# Learned estimates of DFT results for real and hypothetical materials

ML-r2SCAN+U gives Mg2W3O8 (space group P63mc) (at 300 K) a phonon frequency below which 90% of the heat is carried of 144 cm^-1.
ML-r²SCAN predicts that orthorhombic LiBiS$_2$ (space group Pnma, #62) (for T = 300 K) has a phonon frequency below which 90% of the heat is carried of 107 cm^-1.
ML-r2SCAN+rVV10 gives Cs2S2 (space group P-62m) (at 300 K) a phonon frequency below which 90% of the heat is carried of 54.1 cm^-1.
ML-r²SCAN predicts that cubic actinium(III) oxide (Ac$_2$O$_3$) (space group Ia-3, #206) (for T = 300 K) has a phonon frequency below which 90% of the heat is carried of 86 cm^-1.
ML-r²SCAN predicts that monoclinic Al$_4$BeS$_7$ (space group C2, #5) (for T = 300 K) has a phonon frequency below which 90% of the heat is carried of 144 cm^-1.
ML-r2SCAN+U gives CaScAl3O7 (space group Cmcm) (at 300 K) a phonon frequency below which 90% of the heat is carried of 429 cm^-1.
ML-r2SCAN+rVV10 predicts that orthorhombic In$_2$BaO$_4$ (space group Cccm, #66) (for T = 300 K) has a phonon frequency below which 90% of the heat is carried of 165 cm^-1.
ML-r2SCAN+U predicts that orthorhombic PdCu$_3$O$_4$ (space group Cmmm, #65) (for T = 300 K) has a phonon frequency below which 90% of the heat is carried of 184 cm^-1.
ML-r2SCAN+U predicts that Cd2FeTaO6 (space group R3) (at 300 K) has a phonon frequency below which 90% of the heat is carried of 156 cm^-1.
ML-r²SCAN gives orthorhombic Ga$_3$Fr$_4$Ge$_3$O$_{12}$Br (space group Pmm2, #25) (for T = 300 K) a phonon frequency below which 90% of the heat is carried of 182 cm^-1.
ML-r2SCAN+U predicts that orthorhombic gadolinium orthochromite (for T = 300 K) has a phonon frequency below which 90% of the heat is carried of 228 cm^-1.
ML-r²SCAN predicts that Li4UO5 (space group I4/m) (at 300 K) has a phonon frequency below which 90% of the heat is carried of 294 cm^-1.
ML-r2SCAN+rVV10 predicts that InPSe3Te (space group P1) (at 300 K) has a phonon frequency below which 90% of the heat is carried of 64.5 cm^-1.
ML-r2SCAN+rVV10 gives orthorhombic MgBa$_2$SbN (space group Cmc2$_1$, #36) (for T = 300 K) a phonon frequency below which 90% of the heat is carried of 155 cm^-1.
ML-r2SCAN+rVV10 gives Rb2Mg4Te5Se (space group I41/amd) (at 300 K) a phonon frequency below which 90% of the heat is carried of 135 cm^-1.
ML-r2SCAN+U gives monoclinic Mn$_3$SiAg$_3$HO$_{12}$ (space group P2$_1$/m, #11) (for T = 300 K) a phonon frequency below which 90% of the heat is carried of 248 cm^-1.
ML-r²SCAN gives rhombohedral Li$_{28}$As$_3$PO$_{24}$ (space group R3, #146) (for T = 300 K) a phonon frequency below which 90% of the heat is carried of 152 cm^-1.
ML-r2SCAN+U predicts that CaCl5MnNa (space group C2, monoclinic) (at 300 K) has a phonon frequency below which 90% of the heat is carried of 125 cm^-1.
ML-r²SCAN gives trigonal RbCdZn$_2$B$_2$O$_6$F (space group P-31c, #163) (for T = 300 K) a phonon frequency below which 90% of the heat is carried of 162 cm^-1.
ML-r²SCAN gives BaPbTeO6 (space group C2) (at 300 K) a phonon frequency below which 90% of the heat is carried of 132 cm^-1.
ML-r²SCAN predicts that cubic LuBa$_3$O$_2$S$_3$ (space group P2$_1$3, #198) (for T = 300 K) has a phonon frequency below which 90% of the heat is carried of 85 cm^-1.
ML-r²SCAN gives rhombohedral HfSn$_3$Ca$_4$N$_8$ (space group R-3m, #166) (for T = 300 K) a phonon frequency below which 90% of the heat is carried of 252 cm^-1.
ML-r²SCAN gives triclinic Bi$_3$Y$_9$Se$_8$N$_4$O$_4$ (space group P-1, #2) (for T = 300 K) a phonon frequency below which 90% of the heat is carried of 264 cm^-1.
ML-r²SCAN predicts that monoclinic HgAg$_2$SiTe$_4$ (space group Pc, #7) (for T = 300 K) has a phonon frequency below which 90% of the heat is carried of 65.0 cm^-1.
ML-r2SCAN+U gives rhombohedral Fe$_2$BiScO$_6$ (space group R3, #146) (for T = 300 K) a phonon frequency below which 90% of the heat is carried of 165 cm^-1.
ML-r2SCAN+rVV10 predicts that monoclinic K$_2$MgAg$_2$Se$_5$ (space group Cm, #8) (for T = 300 K) has a phonon frequency below which 90% of the heat is carried of 83 cm^-1.
ML-r²SCAN predicts that Zn5Si2Ge3N10 (space group P4/n) (at 300 K) has a phonon frequency below which 90% of the heat is carried of 135 cm^-1.
ML-r2SCAN+U predicts that Sr4Ti3VO12 (space group I4/mmm) (at 300 K) has a phonon frequency below which 90% of the heat is carried of 339 cm^-1.
ML-r2SCAN+U+rVV10 predicts that MgO2 (space group P-3m1) (at 300 K) has a phonon frequency below which 90% of the heat is carried of 350 cm^-1.
ML-r²SCAN gives monoclinic AlLi$_3$C$_4$O$_8$ (space group C2, #5) (for T = 300 K) a phonon frequency below which 90% of the heat is carried of 157 cm^-1.
ML-r2SCAN+rVV10 gives Tl3ZrSb3S8 (space group P-1) (at 300 K) a phonon frequency below which 90% of the heat is carried of 149 cm^-1.
ML-r2SCAN+rVV10 gives monoclinic MoMgBaF$_7$ (space group P2$_1$/c, #14) (for T = 300 K) a phonon frequency below which 90% of the heat is carried of 190 cm^-1.